Estimates, from a fitted model

# ML-estimated volume per atom [Å³]; ML-estimated formation enthalpy [eV atom⁻¹]; ML-estimated linear thermal expansion coefficient [×10⁻⁶ K⁻¹]
Zr0.86Y0.14O1.893: 11.8, -3.79, 8.9
K8Mg2Sb2WO14: 15.2, -2.16, 19.7
CoB₂F₈ (Pbca): 11.6, -2.80, 19.2
Cs₂LaBr₅ (cesium lanthanum bromide): 39, -2.24, 34.5
BaDy₂S₄ (barium dysprosium sulfide): 25, -2.42, 11.6
Li-Cd compound LiCd₁₃: 21, -0.04, 30.5
PH₈BrN₄: 10.8, -0.37, 27.1
SiNi₂S₄: 16.5, -0.63, 13.4